Estimated by a model fitted to DFT

We ran ML-HSE06 on F occupying one C site next to the Mg-on-Si substitution in 4H-SiC (remark: shallow levels aren't counted) and found that its ε(+1/0) − E_V is 1.83 eV. We ran ML-HSE06 on one Na atom in place of a host Zr atom directly beside one Li atom in an interstitial position in monoclinic ZrO2 and found that its neutral complex dissociation energy is 5.62 eV. We ran surrogate HSE06 on the nearest-neighbour configuration of Zn occupying one Ga site and substitutional In on the Ga site in β-Ga2O3 (remark: shallow levels aren't counted) and found that its E(+1/0) − E_VBM is 0.65 eV. When a complex of C in place of one Hf atom and substitutional S on the O sublattice in HfSiO4 [I41/amd] is calculated with ML-predicted HSE06, the association energy for C_Hf(-3) + S_O(0) → C_Hf–S_O(-3) is 2.35 eV. When Se_O with a neighbouring V_O with charge +2 in Al2O3 (corundum) is calculated with ML-HSE06, the migration energy is 2.66 eV. When Ti on Sn's site next to interstitial Be in litharge-type SnO is calculated with estimated HSE06, the binding energy of the neutral pair is 0.19 eV. We ran ML-HSE06 on the C_i defect immediately neighbouring an interstitial Li atom in germanium and found that its reaction energy gain for C_i(-1) + Li_i(+1) + e⁻ → C_i–Li_i(-1) is 0.96 eV. When migration of interstitial Cu in Sc2O3 [Ia-3] (bixbyite, charge +2) is calculated with surrogate r2SCAN, the migration barrier is 1.3 eV. We ran estimated r2SCAN on Mo_In–V_In pair, q = -2 in bixbyite In2O3 and found that its migration enthalpy is 2.93 eV. We ran ML-estimated HSE06 on the Mg-on-Si substitution adjacent to S substituting for Si in diamond cubic Si [Fd-3m] (remark: shallow levels aren't counted) and found that its CBM-referenced depth of ε(+1/0) is 1.07 eV. When Ni on Al's site next to interstitial Fe in zinc-blende AlAs is calculated with estimated HSE06, the binding energy (positive if they attract) (Fermi level at the conduction band's bottom) is 0.29 eV. We ran ML-predicted HSE06 on a complex of interstitial Co and a Zn atom at an interstitial site in zincite (ZnO) and found that its energy lowering upon pairing, Co_i(+1) + Zn_i(+2) → Co_i–Zn_i(+3) is -0.82 eV. When a single C atom replacing Sn and one Cu atom in an interstitial position on neighbouring sites in rutile SnO2 is calculated with surrogate HSE06 (remark: shallow levels aren't counted), the transition level above valence band (+3/+2) is 0.33 eV. When the As-on-N substitution next to Hf on the Ga sublattice in alpha-GaN is calculated with ML-estimated HSE06, the binding energy (positive if they attract) (As_N(0) + Hf_Ga(+1) → As_N–Hf_Ga(+1)) is -0.17 eV. We ran ML-estimated HSE06 on Si on C's site next to interstitial Ni in C [Fd-3m] and found that its charge-neutral pair binding energy is 0.25 eV. We ran estimated HSE06 on N at an O site beside N at an O site in monoclinic HfO2 and found that its binding energy (positive if they attract) (N_O(-1) + N_O(+2) → N_O–N_O(+1)) is 2.34 eV. When a single Sn atom replacing Ga with a single As atom replacing Ga as its nearest neighbour in zinc-blende GaAs is calculated with estimated HSE06 (remark: shallow levels aren't counted), the +2/+1 transition level relative to the CBM (downward) is 0.86 eV. When an extra, interstitial carbon atom next to interstitial nitrogen in wurtzite AlN is calculated with ML-predicted HSE06 (remark: shallow levels aren't counted), the transition level above valence band (0/-1) is 3.26 eV. We ran ML-estimated HSE06 on Ba on Ga's site next to Zn on Ga's site in zinc-blende GaSb and found that its binding energy, neutral complex from neutral partners is 0.11 eV. We ran estimated HSE06 on one S atom in place of a host N atom paired with one Ta atom in place of a host B atom at nearest-neighbour distance in cubic BN and found that its binding energy of the complex formed via S_N(+1) + Ta_B(+1) → S_N–Ta_B(+2) is -0.89 eV. When Be occupying one Ge site and Ag substituting for Ge side by side in rutile GeO2 [P42/mnm] is calculated with ML-estimated HSE06 (remark: shallow levels aren't counted), the (-3/-4) level measured from the valence band maximum is 2.55 eV. We ran estimated HSE06 on a chlorine atom occupying an oxygen site paired with tungsten replacing a copper atom in Cu2O [Pn-3m] and found that its E_B (neutral) is 1.31 eV. When the C_O substitutional defect in the first coordination shell of a single O interstitial in alpha-quartz SiO2 [P3221] is calculated with ML-HSE06 (remark: shallow levels aren't counted), the 0/-1 charge-state transition energy above the VBM is 5.16 eV. When Fe migration by the vacancy mechanism in Ti [P63/mmc] (hcp, on Ti's site, paired with a vacancy of Ti) is calculated with ML-estimated r2SCAN, the long-range migration barrier is 0.77 eV. When a single Cu interstitial and substitutional Te on the O site side by side in anatase TiO2 is calculated with ML-estimated HSE06, the charge-conserving binding energy for Te_O(0) + Cu_i(+2) → Te_O–Cu_i(+2) is 0.25 eV. When a Ti_Y substitution beside Ge replacing an Y atom in bixbyite Y2O3 is calculated with surrogate HSE06, the binding energy of the neutral pair is 1.37 eV. When Re on the In sublattice adjacent to La occupying one In site in zinc-blende InP is calculated with surrogate HSE06, the neutral-state association energy is 0.17 eV. We ran ML-predicted HSE06 on the Lu_Ti-Mg_Sr pair in tetragonal SrTiO3 and found that its energy lowering upon pairing, Lu_Ti(-1) + Mg_Sr(0) → Lu_Ti–Mg_Sr(-1) is 0.06 eV. We ran ML-HSE06 on the As interstitial in the +3 charge state in zinc-blende ZnSe and found that its kinetic barrier to long-range diffusion is 1.09 eV. When the In_Zr-Cr_i pair in HfZrO4 [Pc] (an ordered alloy) is calculated with ML-predicted HSE06 (remark: shallow levels aren't counted), the transition level above valence band (0/-1) is 3.97 eV.